Estimates, from a fitted model

# ML-estimated elastic modulus [gigapascals]; ML-estimated enthalpy of formation from the elements [eV/atom]; ML-estimated Debye temperature [K]; ML-estimated melting point [K]
Ba$_{0.42}$Ni$_4$Sb$_{2.76}$Sn$_{9.24}$ = 108, -0.26, 258, 970
Mo$_{0.9}$Nb$_{0.1}$N = 444, -0.57, 634, 2100
N$_2$NiTa = 230, -0.65, 401, 1900
Cmcm SiTiGe = 229, -0.53, 551, 1600
Cr$_3$GaO = 190, -0.73, 439, 1500
Hf$_2$ZrRb$_4$N$_4$ = 67, -0.99, 232, 1500
Cr$_2$Dy = 85, 0.08, 267, 1600
Fm$\bar{3}$m Mg$_2$Sc$_3$C$_3$P$_2$ = 187, -0.78, 563, 1800